Estimated by a model fitted to DFT

Task: estimate the ML-r²SCAN+rVV10 result for the Mo2GaC(10-10)/Y2C(0001) interface.
Answer: work of separation 2.21 J/m²

Q: What does ML-r²SCAN+rVV10 give for P-3m1 HfSe2(0001) on F-43m BAs(111)A?
A: The work of separation is 0.31 J/m².